Rough figures, taken from calculations and perturbed at random

{"formula": "monoclinic HfO2", "case": "F at an O site paired with an In atom occupying a Hf site", "xc": "approximate HSE06", "complex binding energy for total charge +1 [eV]": -0.27}
{"formula": "wurtzite GaN", "sg": "P63mc", "case": "Ca_Ga substitutional defect next to the F_i defect", "xc": "approximate HSE06", "remark": "Ca_Ga–F_i can rearrange into a lower defect", "transition level above valence band (-1/-2) [eV]": 1.18}
{"formula": "silicon", "case": "1NN complex of the Si monovacancy with the N_Si substitutional defect", "xc": "approximate HSE06", "reaction energy gain for N_Si(+1) + v_Si(0) → N_Si–v_Si(+1) [eV]": 2.33}